Machine-learning estimates for known or invented materials (not simulated directly)

One carbon and one manganese atom with their lattice sites swapped in cubic Mn2NbB3C2 (P213) (charge: 0) was studied in ML-r2SCAN meta-GGA, where its energy required to interchange two atoms on nearby lattice sites equals 5.9 eV.
Within ML-r2SCAN meta-GGA, non-crystalline Ge40In11Se24Ta25 (remark: a learned potential made the glass) is found to have a static relative permittivity of 23.
Within ML-r2SCAN+rVV10 with HSE06 band edges, monolayer WSSe (Se side down) on ZrSiTe (remark: this method failed a lab check) is found to have an electron barrier height of 1.6 eV.
Within ML-r2SCAN+rVV10, a film of ScPd3 (111) (Pm-3m) on Cu (110) (Fm-3m), lattice match 4 (remark: this method failed a lab check) is found to have an ideal work of separation of 3.3 J/m^2.
The (31-1) facet of monoclinic hafnium chromium nitride (Hf2Cr2N3) (C2/m) was studied in an ML model of the study of adsorption in HSE06 (starting from r2SCAN+rVV10's structures), where its energy of hydrogen adsorption with the Heyd–Scuseria–Ernzerhof (HSE06) functional equals -0.8 eV.
the Pb (100)/monolayer antimonene junction was studied in ML-r2SCAN+rVV10, where its rigid work of separation equals 0.4 J/m^2.
amorphous Ta76La12Si7Ti5 oxide was studied in ML-r2SCAN meta-GGA (remark: a learned potential made the glass), where its static relative permittivity equals 18.
amorphous Ge37Se53S6Te4 was studied in ML-r2SCAN+rVV10 (remark: a learned potential made the glass), where its energy of formation equals -0.2 eV atom⁻¹.
a film of Nb3Al2C (100) (P4132) on SrZrO3 (100) (Pm-3m) was studied in ML-r2SCAN+rVV10 with HSE06 band edges (remark: this method failed a lab check), where its electron barrier height equals 1.3 eV.
non-crystalline As54Ge13S10Te23 was studied in ML-r2SCAN+rVV10 (remark: a learned potential made the glass), where its energy of formation equals 0.1 eV atom⁻¹.
non-crystalline As10Ga10Ge5Si75 was studied in ML-r2SCAN+rVV10 (remark: a learned potential made the glass), where its mass density (ρ) equals 3.9 g/cc.
The (210) surface of Hf3Al2 (P42/mnm) was studied in ML-r2SCAN meta-GGA, where its γ_surf equals 2.1 J/m^2.
Within ML-r2SCAN+rVV10, ZnIn2S4 (I-4) (remark: without LO-TO splitting) is found to have an ω_max(Γ) of 334 1/cm.
non-crystalline B44C6W50 was studied in ML-r2SCAN meta-GGA (remark: a learned potential made the glass; the modulus is about 15% above a fully relaxed glass's), where its Young's modulus of elasticity equals 303 GPa.
Within ML-r2SCAN+rVV10, triclinic Si20H16N2O2 (P-1) is found to have a m_h* of 1.5 m0.
Within ML-r2SCAN meta-GGA, Hf3TaC2As2 (P3m1) (remark: without LO-TO splitting) is found to have an ω_max(Γ) of 574 1/cm.